# Properties predicted by machine learning for materials that may not exist (not first-principles results)

crystal; symmetry; theory; remark; result
Ti-B-Fe glass (28 at.% B and 19 at.% Fe, balance Ti); -; ML-r²SCAN; a learned potential made the glass; formation energy -0.23 eV/atom
ordered Cs2.25K0.75Ca2F7; I4/mmm; ML-r²SCAN; -; valence-band hole effective mass 9.7 m_0